Estimates, from a fitted model

For each compound: ML-estimated high-frequency dielectric constant; ML-estimated band-gap energy [eV]; ML-estimated thermal conductivity [W/(m K)]; ML-estimated isotropic shear modulus [GPa]; ML-estimated bulk modulus [GPa]
ZnSb2S4 is 8.5 1.79 1.17 14.6 25
BaO3 (space group I4/mcm, No. 140) is 3.07 3.68 1.55 25.0 60
Sr0.4Ba0.6S is 4.39 3.90 3.29 28.4 48
ordered Al0.5In0.5F3 is 1.98 8.14 5.8 38.2 24
Li3TbBr6 is 3.36 5.32 0.62 11.2 21
TlScO2 is 5.8 2.55 2.56 44.6 100
Rb3ClF6 is 2.00 4.45 0.64 7.7 19
CaLiSb is 9.2 1.36 2.97 30.5 39
KNbGeO5 is 3.62 3.73 1.97 42.5 75
Cu2ZnSnS0.28Se3.72 is 8.8 1.03 2.67 25.2 63
TbFeSe3 is 11.5 0.59 1.30 29.3 66
Zn0.7Fe0.3S is 5.7 2.26 3.86 28.9 68
KCu3Se2 is 7.5 1.20 0.76 16.2 40
B12TiO20 (space group I23, No. 197) is 2.71 4.43 6.0 44.7 63
HfF3 is 2.92 2.72 20.3 32.5 59
ordered BaSrCo6O11 is 5.8 0.92 3.22 52 130
CsAg2SnF7 is 2.20 4.01 0.76 15.2 43
GeNCl is 3.69 4.19 9.2 24.0 33
NiFe4P12 is 19.6 0.21 13.6 129 160
BiSbSSe2 is 18.0 0.71 0.67 19.1 40
Ba0.04Hg0.96Cr2S4 is 8.3 1.37 2.29 30.8 90
MnBi0.1Sb1.9Te4 is 30.2 0.17 1.14 16.8 30
Cs3In2SbAs2 is 7.4 0.91 0.86 8.5 18
ScTe2SbO8 is 4.39 3.89 1.79 40.4 59